Machine-learning estimates, not calculations

Q: What does ML-predicted r2SCAN+rVV10 give for R-3m As(0001) on P63/mmc Ti2AlC(0001)?
A: The work per unit area to separate the interface into two free surfaces is 2.8 J m⁻².

Q: What does ML-predicted r2SCAN+rVV10 give for a film of CaZn$_{2}$As$_{2}$(10$\bar{1}$1) on Cu$_{3}$VS$_{4}$(110)?
A: The work per unit area to separate the interface into two free surfaces is 0.9 J m⁻².